Values estimated by a neural network (not simulated directly)

With ML-r²SCAN, we obtain for SrMoO₃(CrO₃) (P2₁/c) an enthalpy of formation of -2.49 eV per atom. With ML-r²SCAN, we obtain for Sm₆AlTe₂ (I4/mmm) a bulk modulus B of 56 GPa. With ML-r²SCAN, we obtain for Zr₇TaN₈ (P6̄m2) a bulk modulus B of 274 GPa. With ML-r²SCAN, we obtain for PtGa₄Zn₅ (P4/mmm) a predicted VBM–CBM gap of 0.00 eV.